Within ML-r2SCAN+rVV10, tetragonal RbK2Ta(O2)4(101) (I-42m, #121) is found to have an E_surf of 0.44 J/m².
Within ML-DFT (r2SCAN), the (010) surface of Th2Al3Si (Pmm2) is found to have an E_surf of 1.35 J/m².
Within ML-r2SCAN+rVV10, rhombohedral Ba2AlTaO6(01-18) (R-3m, #166) is found to have an E_surf of 1.30 J/m².
orthorhombic Ni6Ag5As(012) (Immm, #71) was studied in ML-DFT (r2SCAN), where its E_surf equals 1.27 J/m².
The (01-15) surface of Ti5Al2C2N (R-3m) was studied in ML-DFT (r2SCAN), where its E_surf equals 2.17 J/m².
Within ML-r2SCAN+U+rVV10, the (001) surface of SmAmV2O6 (Pnma) is found to have an E_surf of 1.70 J/m².
Within ML-DFT (r2SCAN), cubic Ac2TlTe(321) (Fm-3m, #225) is found to have an E_surf of 0.54 J/m².
The (10-11) surface of Sc2HfCO2 (P63/mmc) was studied in ML-DFT (r2SCAN), where its E_surf equals 1.71 J/m².
tetragonal La2CuZn7(112) (P-4m2, #115) was studied in ML-DFT (r2SCAN), where its E_surf equals 1.08 J/m².
The (001) surface of Ba6Sr2In3Pd15 (Pmmn) was studied in ML-DFT (r2SCAN), where its E_surf equals 0.49 J/m².
hexagonal Ir3Ga(0001) (P63/mmc, #194) was studied in ML-DFT (r2SCAN), where its E_surf equals 1.82 J/m².
The (12-1) surface of LiCa6O6Cl (P1) was studied in ML-DFT-PBEsol, where its E_surf equals 0.62 J/m².
cubic Al5CdV2O12(110) (Pn-3, #201) was studied in ML-DFT (r2SCAN), where its E_surf equals 1.65 J/m².
Within ML-DFT-PBEsol, hexagonal In3SeS2(20-21) (P63/mmc, #194) is found to have an E_surf of 0.43 J/m².
Within ML-DFT (r2SCAN), monoclinic FeRe2O6(100) (P21/c, #14) is found to have an E_surf of 1.37 J/m².
hexagonal CaMgAu4(0001) (P6/mmm, #191) was studied in ML-DFT (r2SCAN), where its E_surf equals 0.82 J/m².
tetragonal La4Pd2Sb(213) (I-42d, #122) was studied in ML-DFT-PBEsol, where its E_surf equals 0.94 J/m².
Within ML-r2SCAN+rVV10, trigonal LaIrO(0001) (P-3m1, #164) is found to have an E_surf of 1.26 J/m².
Within ML-DFT (r2SCAN), hexagonal MgScGaS4(10-10) (P6322, #182) is found to have an E_surf of 0.60 J/m².
Within ML-DFT (r2SCAN), hexagonal CaNi4Nb(11-22) (P6/mmm, #191) is found to have an E_surf of 1.81 J/m².
The (111) surface of LiZnBO3 (Cc) was studied in ML-DFT (r2SCAN), where its E_surf equals 0.86 J/m².
Within ML-DFT (r2SCAN), the (01-15) surface of Sc7Cr (R-3m) is found to have an E_surf of 1.24 J/m².
rhombohedral Ce2Ga2Te(0001) (R-3m, #166) was studied in ML-r2SCAN+rVV10, where its E_surf equals 1.17 J/m².
The (11-1) surface of Ge4O7Te (P-1) was studied in ML-r2SCAN+D4, where its E_surf equals 0.40 J/m².